Rough figures, taken from calculations and perturbed at random

- 2H-molybdenum disulphide, F–vacancy defect pair (F_S–V_S): approximate HSE06 (remark: at or just beyond a band edge in HSE06) double acceptor level (-/2-) above E_v 2.03 eV
- HZO in Pc, La–Si defect pair (La_Hf–Si_Hf), an ordered alloy: approximate HSE06 (remark: La_Hf–Si_Hf(-1) can rearrange into a lower defect) acceptor level (0/-) above E_v 1.3 eV
- cadmium telluride, In–vacancy defect pair (In_Cd–V_Cd): approximate HSE06 pairing energy (neutral pair from neutral constituents, positive = bound) 1.7 eV
- carbon in Fd-3m, Mg–P defect pair (Mg_C–P_C): approximate HSE06 pairing energy (Mg_C^{2-} + P_C^{+} ⇌ (Mg_C–P_C)^{-}, positive = bound) 1.57 eV
- bixbyite In2O3 in Ia-3, Hf on In's site next to Mg on In's site: approximate HSE06 donor level (+/0) above E_v 0.39 eV
- rhombohedral lithium tantalate in R3c, Ar_i migration, neutral: approximate HSE06 3D migration barrier 2.02 eV
- β-gallium(III) oxide in C2/m, Br_i migration, -1 charge state: approximate r2SCAN (remark: In r2SCAN a form with the displaced host atom further from the guest, or the host further rearranged, lies up to 0.2 eV below the lowest compact form) migration energy barrier along the [0 1 0] direction 0.55 eV
- germanium, Ga–Sb defect pair (Ga_Ge–Sb_Ge): approximate HSE06 pairing energy (Fermi energy at mid-gap, positive = bound) 0.37 eV
- silicon, Pt–Li defect pair (Pt_Si–Li_i): approximate HSE06 donor level (+/0) above E_v 0.52 eV
- gallium nitride, Mn–Sc defect pair (Mn_Ga–Sc_Ga): approximate HSE06 acceptor level (0/-) above E_v 1.34 eV
- IGZO in P2/m, Ga–Hf defect pair (Ga_Zn–Hf_In), an ordered alloy: approximate HSE06 pairing energy (Ga_Zn^{+} + Hf_In^{+} ⇌ (Ga_Zn–Hf_In)^{2+}, positive = bound) -0.18 eV
- alpha-Al2O3 in R-3c, Zr on Al's site: approximate HSE06 acceptor level (0/-) above E_v 7.5 eV
- cubic Y2O3 in Ia-3, Si on Y's site next to interstitial O: approximate HSE06 pairing energy (Si_Y^{+} + O_i^{0} ⇌ (Si_Y–O_i)^{+}, positive = bound) 0.55 eV
- hafnon (hafnium silicate), B–H defect pair (B_Si–H_i): approximate HSE06 pairing energy (B_Si^{0} + H_i^{+} ⇌ (B_Si–H_i)^{+}, positive = bound) 0.63 eV
- monoclinic HfO2 in P21/c, S on O's site next to a vacancy of Hf: approximate HSE06 (remark: S_O–v_Hf(0) can rearrange into a lower defect; S_O–v_Hf can rearrange into a lower defect; the host may rearrange around v_Hf(0)) pairing energy (S_O^{0} + V_Hf^{0} ⇌ (S_O–V_Hf)^{0}, positive = bound) 7.75 eV
- rhombohedral perovskite LAO, Mg–Sr defect pair (Mg_Al–Sr_La): approximate HSE06 pairing energy (neutral pair from neutral constituents, positive = bound) 0.8 eV
- α-quartz silica in P3221, Sn–vacancy defect pair (Sn_Si–V_Si): approximate HSE06 (remark: Sn_Si–v_Si(-4) may not be converged; Sn_Si–v_Si can rearrange into a lower defect; v_Si(-4) may not be converged) pairing energy (Sn_Si^{0} + V_Si^{4-} ⇌ (Sn_Si–V_Si)^{4-}, positive = bound) 1.59 eV
- monoclinic zirconium dioxide in P21/c, Si–F defect pair (Si_Zr–F_i): approximate HSE06 (remark: the host may rearrange around Si_Zr–F_i(0); Si_Zr–F_i can rearrange into a lower defect; the host may rearrange around F_i(0); F_i can rearrange into a lower defect) pairing energy (Si_Zr^{0} + F_i^{0} ⇌ (Si_Zr–F_i)^{0}, positive = bound) 0.97 eV
- tetragonal STO in I4/mcm, Si_i migration, +4 charge state: approximate r2SCAN 3D migration barrier 1.45 eV
- wurtzite beryllium oxide in P63mc, H_i migration, -1 charge state: approximate HSE06 migration energy for two-dimensional diffusion in the (0 0 1) plane 1.33 eV
- SnO in P4/nmm, Cl migration by the vacancy mechanism, tetragonal, on O's site, paired with a vacancy of O, charge +1: approximate HSE06 migration energy for two-dimensional diffusion in the (0 0 1) plane 1.06 eV
- rutile (titanium dioxide), F–vacancy defect pair (F_O–V_O): approximate HSE06 (remark: sensitive to the host's soft mode) donor level (+/0) above E_v 3.56 eV
- hexagonal lanthana, N–vacancy defect pair (N_O–V_O): approximate HSE06 (remark: N_O–v_O(+6) has rearranged away from the named sites; N_O–v_O(+6) may not be converged; a level of N_O–v_O may be missing) transition level (6+/4+) below E_c 3.49 eV
- 2H-WS2 in P63/mmc, Cl on S's site: approximate HSE06 (remark: at or just beyond a band edge in HSE06) acceptor level (0/-) above E_v 1.75 eV